* PbPdLa (Pnma): ML-DFT (r2SCAN) resistivity times mean free path 22 ×10⁻¹⁶ Ω m²
* IrSrGe₃ (I4mm): ML-DFT (r2SCAN) resistivity times mean free path 19 ×10⁻¹⁶ Ω m²
* ScLa₂Si₃ (P6₃/mmc): ML-DFT (r2SCAN) resistivity times mean free path 29 ×10⁻¹⁶ Ω m²
* Ca₇Sb₃O₂ (I4/mmm): ML-r²SCAN+rVV10 resistivity times mean free path 49 ×10⁻¹⁶ Ω m²
* Ti3Cr2Zn (P4/mmm): ML-DFT (r2SCAN) resistivity times mean free path 13 ×10⁻¹⁶ Ω m²
* CuCr₃Ta₂ (P6₃/mmc): ML-DFT (r2SCAN) resistivity times mean free path 13 ×10⁻¹⁶ Ω m²
* SrLa₇Si₁₆Ni (Pm): ML-DFT (r2SCAN) resistivity times mean free path 40 ×10⁻¹⁶ Ω m²
* Mn₇SrO₁₂ (Im-3): ML-r²SCAN+U resistivity times mean free path 32 ×10⁻¹⁶ Ω m²